Estimates from a network trained on simulations for known or invented materials

Q: What does ML-r2SCAN give for Ti3Bi intermetallic (No. 123)?
A: The mean linear thermal expansion at 300 K is 10.8 ppm/K.